Surrogate-model predictions

Within ML-r2SCAN+rVV10, rhombohedral NdAlO3(11-20) on a cubic Y2O3(110) substrate is found to have a work of separation of 1.77 J/m².